BeSnAs₂ (space group Pmc2₁, #26)
functional: ML-DD-RSH-CAM with spin-orbit coupling
predicted energy gap: 0.92 eV

Y₃CuSnSe₇ (space group P6₃, #173)
functional: ML-HSE06
predicted energy gap: 1.96 eV

Y₉InGe₃S₂₁ (space group R3, #146)
functional: ML-HSE06
predicted energy gap: 2.89 eV

Ni₃S (space group C2/m, #12)
functional: ML-HSE06
predicted energy gap: 0.00 eV

Ba2NbSbF12 (space group C2/c)
functional: ML-HSE06
predicted energy gap: 5.08 eV

Ge₃AlTe₄ (space group Pmn2₁, #31)
functional: ML-HSE06
predicted energy gap: 0.00 eV

RbK₄CuAs₂ (space group P6₃/mmc, #194)
functional: ML-HSE06
predicted energy gap: 1.08 eV

Na3YLu3AgPo4O4 (space group R3)
functional: ML-G0W0 with spin-orbit coupling
predicted energy gap: 1.83 eV

Al₂GeBiPbAuO₉ (space group P1̄, #2)
functional: ML-HSE06
predicted energy gap: 3.25 eV

MnO₂Cl₂ (space group P4/mmm, #123)
functional: ML-HSE06
predicted energy gap: 0.52 eV

C₁₀H₈O₃ (space group P1̄, #2)
functional: ML-HSE06
predicted energy gap: 3.33 eV

LiGa₆Si (space group C222₁, #20)
functional: ML-HSE06
predicted energy gap: 0.71 eV